Estimates for ideal, clean interfaces

compound	theory	remark	interfacial work of separation [J/m^2]
tetragonal InGaP2(001) [zincblende (100)] with an α-Pt2Si(112) overlayer	ML-estimated r2SCAN+rVV10	this method failed a lab check: work of separation	1.7
Ia-3d Y3Al5O12(100) on Pnnm CaCl2(010)	ML-estimated r2SCAN+rVV10	-	0.7
cubic Rb2TeCl6(111) with a hexagonal Hf(0001) overlayer	ML-estimated r2SCAN+rVV10	this method failed a lab check: work of separation	2
hexagonal La(0001) with a hexagonal Zr5Si3(10-10) overlayer	ML-estimated r2SCAN+rVV10	-	2.5
tetragonal BaSe3(100) with a zircon-type YVO4(100) overlayer	ML-estimated r2SCAN+rVV10	-	0.4
L12 NbRh3(110) with a hexagonal Ti(10-11) overlayer	ML-estimated r2SCAN+rVV10	-	5.6
Pa-3 CuS2(110) on Fm-3m PbF2(110)	ML-estimated r2SCAN+rVV10	this method failed a lab check: work of separation	0.5
rhombohedral RbHoS2(0001) with a rhombohedral PdCoO2(01-15) overlayer	ML-estimated r2SCAN+rVV10	this method failed a lab check: work of separation	0.7
orthorhombic Ta5B6(010) with a cubic LaSn3(110) overlayer	ML-estimated r2SCAN+rVV10	-	2.5
hexagonal MgTe(10-10) with a cubic Fe(100) overlayer	ML-estimated r2SCAN+rVV10	this method failed a lab check: work of separation	1.2
cubic AgCl(110) with a rhombohedral Ni3S2(10-11) overlayer	ML-estimated r2SCAN+rVV10	this method failed a lab check: work of separation	0.9
cubic LuS(100) with a cubic LaCd(100) overlayer	ML-estimated r2SCAN+rVV10	-	1.9
rhombohedral As(0001) with a fcc Au(100) overlayer	ML-estimated r2SCAN+rVV10	-	1.2
P6/mmm YB2(10-11) on I4/m Ti5Se4(100)	ML-estimated r2SCAN+rVV10	-	1.1
cubic LaAlO3(110) with a cubic Ba3SnO(100) overlayer	ML-estimated r2SCAN+rVV10	this method failed a lab check: work of separation	1.2
delafossite PtCoO2(11-20) with a hexagonal TaB2(10-11) overlayer	ML-estimated r2SCAN+rVV10	-	2.4